Machine-learning estimates, not calculations

Crystal  Theory  Remark  Work of separation [J/m²]
Rb2S(111) with a NbSi2(0001) overlayer  estimated r2SCAN+rVV10  this method failed a lab check: work of separation  0.47
InP(111)B with a WN(0001) overlayer  estimated r2SCAN+rVV10  this method failed a lab check: work of separation  3.78
SrMg2N2(10-11) with a ZrSi2(001) overlayer  estimated r2SCAN+rVV10  this method failed a lab check: work of separation  1.68
KBr(001) (rock salt structure)–Cu(001) interface  estimated r2SCAN+rVV10  this method failed a lab check: a work of adhesion's change between two substrates  0.44